Rough figures, taken from calculations and perturbed at random

Within approximate HSE06, a nearest-neighbor pair of substitutional Si on the Sc sublattice and a Si_Sc substitution in cubic Sc2O3 (Ia-3) is found to have an energy of the +3/+2 transition above the valence band top of 0.62 eV.
Within approximate HSE06, the nearest-neighbour configuration of a single O atom replacing N and C occupying one N site in hexagonal BN (remark: at or just beyond a band edge in HSE06) is found to have a 0/-1 ionization level above the VBM of 5.79 eV.